Machine-learning estimates, not calculations

According to ML-predicted r2SCAN+rVV10, P63/mmc Co(10-10) on P63/mmc PtSn(10-10) has a work of separation (WoS) of 2.8 J m-2.

At the ML-predicted r2SCAN+rVV10 level, a ZrSi2(001)/CsBr(110) stack (remark: this method failed a lab check: work of separation) shows a work of separation (WoS) of 0.5 J m-2.

At the ML-predicted r2SCAN+rVV10 level, a Zr2Ni(110)/ScPt(111) stack shows a work of separation (WoS) of 3.4 J m-2.

At the ML-predicted r2SCAN+rVV10 level, an AgAlTe2(101)/TmNiSb(110) stack shows a work of separation (WoS) of 1.3 J m-2.

According to ML-predicted r2SCAN+rVV10, a Sc3InN(110)/monoclinic MoO2(10-1) stack has a work of separation (WoS) of 2.7 J m-2.

According to ML-predicted r2SCAN+rVV10, a TiAl(101)/quartz-type GeO2(0001) stack (remark: this method failed a lab check: a work of adhesion's change between two substrates) has an interfacial cleavage energy of 1.3 J m-2.

At the ML-predicted r2SCAN+rVV10 level, an Au(110)/GdAlO3(100) stack (remark: this method failed a lab check: work of separation) shows a work of separation (WoS) of 1.1 J m-2.

According to ML-predicted r2SCAN+rVV10, Fm-3m SnF3(111) on P-3m1 Mg3Nb6O11(0001) has a work of separation (WoS) of 1.8 J m-2.

According to ML-predicted r2SCAN+rVV10, a bcc W(110)/Nb5Se4(110) stack has a work of separation (WoS) of 2.5 J m-2.

At the ML-predicted r2SCAN+rVV10 level, P-62m TaN(10-10) on P4/mmm TiAl(101) shows a work of separation (WoS) of 5.7 J m-2.

According to ML-predicted r2SCAN+rVV10, Fm-3m Na2Se(111) on P-3m1 La2O2Se(0001) has a work of separation (WoS) of 0.4 J m-2.

According to ML-predicted r2SCAN+rVV10, a CoGa(110)/BaSnO3(110) stack (remark: this method failed a lab check: work of separation) has a work of separation (WoS) of 1.6 J m-2.

At the ML-predicted r2SCAN+rVV10 level, a Ti5Al2C3(0001)/LaRh2(100) stack shows a work of separation (WoS) of 4 J m-2.

According to ML-predicted r2SCAN+rVV10, an AlP(111)B/Ag2ZnSiS4(010) stack has a work of separation (WoS) of 0.6 J m-2.

According to ML-predicted r2SCAN+rVV10, a NbB2(11-20)/ZnO(11-20) stack (remark: this method failed a lab check: work of separation) has a work of separation (WoS) of 2.5 J m-2.

At the ML-predicted r2SCAN+rVV10 level, a ZrPtGe(100)/ZrSi2(021) stack shows a work of separation (WoS) of 3.1 J m-2.